These notes report only estimates from a machine-learned model of what the named methods would give, not calculations or measurements. Some random noise has been added.

Entry for ruthenium on the silicon site complexed with a nickel interstitial defect in zincblende Si0.5Ge0.5 (atomically ordered alloy): ML-HSE binding energy (positive = bound) for neutral pair from neutral constituents = about 1.58 eV.
In this work, the binding energy of the added interstitial for one Na atom in an interstitial position trapped by the CV complex in α-germanium (remark: all defects neutral) at the ML-HSE level is 2.74 eV.
Density functional theory with ML-HSE puts the pairing energy (neutral defects, energy cost of separating the pair) for the Ge_{Si}-Hf_{Si} associate in silicon-I at about 0.17 eV.
Within the ML-HSE approximation, the E_bind (positive if bound) for neutral defects for the Sr_Ge–Nb_i pair in diamond-cubic germanium takes the value 2.6 eV.
This section concerns the Auᵢ-Nbᵢ complex in diamond cubic Si (Fd3̄m), whose complex binding energy for neutral defects (> 0 is attractive) in ML-HSE is 0.7 eV.
Q: What is the ML-HSE sequential binding energy (energy with which the preformed neutral cluster holds one further neutral interstitial) for the vacancy-centred Te3V cluster in diamond-cubic Ge after capturing interstitial Mn? A: 1.8 eV.
For reference, the ML-HSE interstitial detachment energy (cost of moving the added interstitial far from the cluster, all species neutral) for interstitial Ta attached to a vacancy decorated with one S on adjacent substitutional sites in α-Ge is 2.9 eV.
In the ML-HSE description of Cl_Si-Mo_Si in diamond cubic silicon (No. 227), the E_bind (positive means attraction) for neutral defects is 1.72 eV.
Applied to one Ta atom in an interstitial position held at a vacancy with one Sn on neighbouring lattice sites in diamond-cubic germanium (Fd$\bar{3}$m, cubic), ML-HSE gives the sequential binding energy (energy with which the preformed neutral cluster holds one further neutral interstitial) as 2.5 eV.
At the ML-HSE level, the attachment energy (one extra neutral interstitial joining a neutral cluster, positive if bound) for the Ta interstitial added to a monovacancy with four C substituted in its first shell in diamond-cubic Ge (Fd-3m) is 5.74 eV.
ML-HSE predicts the pair binding energy (> 0 is attractive) for neutral defects for the Ag_i-Ru_i associate in diamond-cubic germanium (#227) to be 0.99 eV.
The ML-HSE Eb (positive if bound) for neutral pair from neutral constituents for the Cu-B pair (Cu_Ge–B_Ge) in zinc-blende SiGe (ordered alloy phase) is 0.04 eV.
Question: For the complex formed by a substitutional Ru dopant and the Zr interstitial in α-Ge, what is the binding energy (positive if they attract) (between neutral defects) in ML-HSE? Answer: 2.0 eV.
The ML-HSE data give the binding energy (positive if they attract) (between neutral defects) for the Nb$_{Si}$-Au$_{i}$ complex in zincblende Si$_{0.5}$Ge$_{0.5}$ (F-43m, ordered mixed crystal) as about 1.25 eV.
